# Surrogate-model predictions for known or invented materials (not first-principles results)

We ran ML-r2SCAN+U on monoclinic O6 Pt2 Ti1 (C2/m, no. 12) (300 K) and found that its lattice thermal conductivity in 100 nm grains is 19 W/(m K).